| crystal | space group | system | method | surface energy γ [J/m²] |
|---|---|---|---|---|
| Si2Mo3Te3 | P21/m, monoclinic | (10-1) facet | ML-r2SCAN+rVV10 | 0.2 |
| Cd4Te3S | P-4m2 | (102) surface | ML-r2SCAN+rVV10 | 0.4 |
| Cu5Pt7 | P4/mmm | (113) surface | ML-r2SCAN | 1.7 |
| Ca3Pd2Ga2 | Pbcm, orthorhombic | (010) facet | ML-r2SCAN+rVV10 | 1.1 |